Neural-network predictions for materials that may not exist

the a-SiO2/a-HfO2 heterostructure with a ternary oxide interlayer of 50 cation% Tc and 50 cation% Y was studied in ML-r2SCAN (remark: a learned potential made the glass; this method failed a lab check; the HfO2 is largely crystalline), where its threshold shift equals -0.30 V. Within ML-r2SCAN, the a-SiO2/a-HfO2 heterostructure with a ternary oxide interlayer of 50 cation% In and 50 cation% Mg (remark: a learned potential made the glass; this method failed a lab check; the HfO2 is largely crystalline) is found to have a threshold shift of -0.27 V.